These notes report only estimates from a machine-learned model of what the named methods would give, not calculations or measurements. Some random noise has been added.

Our ML-predicted HSE06 estimate of the defect-pair binding energy (all species neutral, positive for attraction) for a complex of interstitial Fe and a single Na atom replacing Ge at nearest-neighbour separation in Ge (Fd-3m) is about 2.4 eV.
For a vacancy with two Sn on neighbouring lattice sites in germanium with an interstitial vanadium atom attached (remark: all defects neutral), the interstitial trapping energy expected from ML-predicted HSE06 is 2.2 eV.
Our ML-predicted HSE06 estimate of the capture energy (drop in energy on adding one neutral interstitial to the neutral cluster) for an interstitial Na atom added to the vacancy-centred C4V cluster in Si is 4.67 eV.
The ML-predicted HSE06 binding energy (neutral pair relative to its separate neutral parts, positive if bound) for the Ca_Si substitutional defect and Pt on the Si sublattice on neighbouring sites in SiGe is 1.2 eV.
The ML-predicted HSE06 functional places the binding energy for Ge with substitutional C on the Ge site sitting right next to Be on the Ge sublattice (remark: all defects neutral) at -0.3 eV.
The ML-predicted HSE06 number for the total association energy (energy released when the vacancy and all dopants come together, all species neutral) of a monovacancy with one Mg and three Se substituted in its first shell in germanium is 7.94 eV.
The binding energy (energy released when two neutral defects form a neutral pair) that ML-predicted HSE06 assigns to Ge (Fd-3m) with a single Cd atom replacing Ge sitting right next to an extra Pt atom between lattice sites is about 1.11 eV.
At the ML-predicted HSE06 level, the defect binding energy (pair and separate parts all uncharged, positive means bound) for the 1NN complex of Zn at an interstitial site with an interstitial F atom in Si (Fd-3m) is about 0.6 eV.
System: a vacancy with one Se and one Zn on neighbouring lattice sites in germanium; functional: ML-predicted HSE06; full dissociation energy (cost of separating the cluster into a vacancy and individual dopants, all neutral): 3.3 eV.
We consider a substitutional W atom and a single Na interstitial on neighbouring sites in Ge, for which the ML-predicted HSE06 pair binding energy (energy of the isolated neutral defects minus that of the neutral pair) is 0.9 eV.
As for the defect in silicon made by adding interstitial Co to a vacancy decorated with one P on adjacent substitutional sites, the trap binding energy (last interstitial only, all species neutral, positive if trapped) with ML-predicted HSE06 comes out at 3.8 eV.
The ML-predicted HSE06 value of the interstitial detachment energy (cost of moving the added interstitial far from the cluster, all species neutral) for the Pd_i defect trapped by a complex of one vacancy and two C on adjoining lattice sites in Ge (Fd-3m) is about 3.2 eV.
In the case of the dopant-decorated vacancy C3V in Si (Fd-3m) after capturing a single Fe interstitial (remark: all defects neutral), the incremental interstitial binding energy from ML-predicted HSE06 is 2.19 eV.
ML-predicted HSE06 predicts the binding energy (neutral pair relative to its separate neutral parts, positive if bound) for the Pd interstitial and substitutional In on the Ge site on neighbouring sites in Ge to be 1.05 eV.
Turning to Mn substituting for Si and a single Cu atom replacing Si side by side in silicon, the ML-predicted HSE06 pairing energy (isolated neutral defects minus neutral pair, positive if bound) amounts to about 0.88 eV.
The ML-predicted HSE06 data give the association energy (energy released on pairing, with all species neutral) for an interstitial Ti atom next to the Cl_i defect in germanium as 0.3 eV.
This section concerns O substituting for Si with Na at an interstitial site as its nearest neighbour in Si, whose neutral binding energy (referenced to the two isolated neutral defects, positive if pairing is favoured) in ML-predicted HSE06 is 1.72 eV.
The ML-predicted HSE06 result for the trap binding energy (last interstitial only, all species neutral, positive if trapped) of one Pt atom in an interstitial position held at the vacancy-centred Bi2V cluster in silicon is about 2.3 eV.
